Surrogate-model predictions

formula; space group; case; functional; remark; result
3C-SiC; -; interstitial Y carrying total charge +3; ML-estimated r2SCAN; -; energy barrier for diffusion (excluding formation) 2.91 eV
alpha-Al2O3; R-3c; Ca on Al's site next to interstitial vanadium (V, which isn't a vacancy); ML-predicted HSE06 hybrid DFT; -; binding energy (positive if they attract) (Ca_Al(-1) + vanadium_i(-1) → Ca_Al–vanadium_i(-2)) 0.14 eV
monoclinic HfO2; -; Cu on Hf's site next to interstitial O; ML-HSE06; shallow levels aren't counted; E(-1/-2) − E_VBM 2.21 eV
monoclinic ZrO2; -; first-neighbour pair formed by one F atom in an interstitial position and the Ni interstitial; ML-predicted HSE06; shallow levels aren't counted; transition level above valence band (+1/0) 2.42 eV